Formula, Space group, Theory, Remark, Result
PtCu2Ge (100), C222_1, ML-RPBE, -, N adsorption energy (RPBE) 1.4 eV
Cd2YAsSe2, P-3m1, ML-r²SCAN+rVV10, without LO-TO splitting, maximum zone-center phonon frequency (no LO-TO splitting) 214 cm⁻¹
P63/mmc WB2(0001) on R-3m Ba3As2O8(0001), -, ML-r²SCAN+rVV10 with HSE06 band edges, this method failed a lab check, n-type Schottky barrier height 1.2 eV
Au8Ni2In5Hf10La4, Pm, ML-DFT (r2SCAN), -, B_0 106 GPa